## a-Zr-Nb (32 at.% Nb, balance Zr)
ML-r2SCAN meta-GGA results
remark: a learned potential made the glass
mass density (ρ): 7.05 g cm⁻³

## non-crystalline yttrium lanthanum oxide (Y0.68La0.32O1.5)
ML-r2SCAN+rVV10 results
remark: a learned potential made the glass
mass density (ρ): 5.45 g cm⁻³